Surrogate-model predictions

surrogate r2SCAN+rVV10 predicts that Ta2Se3(10-1) [P2_1/m] covered by TaN(100) [Fm-3m] has an ideal work of separation of 1.33 J/m2.